These calculated values have been blurred a little, so none is exact

approximate HSE predicts that a nearest-neighbor Vac_{Si}–F_{i} pair in 4H-silicon carbide (remark: v_Si–F_i can rearrange into a lower defect; v_Si can rearrange into a lower defect) has a binding energy (positive if they attract) (v_Si(-1) + F_i(-1) → v_Si–F_i(-2)) of 2.06 eV. approximate HSE predicts that Cd on In's site next to Mg on In's site in zinc-blende InP in F-43m has a binding energy (positive if they attract) (Fermi level at mid-gap) of -0.38 eV. approximate HSE gives a nearest-neighbor Ge_{Ga}–Li_{Ga} pair in wurtzite gallium nitride in P6_3mc a binding energy (positive if they attract) (Ge_Ga(+1) + Li_Ga(-1) → Ge_Ga–Li_Ga(0)) of 0.76 eV. approximate HSE gives a nearest-neighbor Ba_{Hf}–C_{O} pair in monoclinic hafnia in P2_1/c (remark: the host may rearrange around Ba_Hf–C_O(+6); Ba_Hf–C_O(+6) may not be converged; the host may rearrange around Ba_Hf(+1); a lower state of Ba_Hf(+1) may be missing; the host may rearrange around C_O(+6); C_O(+6) may not be converged) a binding energy (positive if they attract) (Fermi level at the host's own trapped hole's level) of 1.24 eV.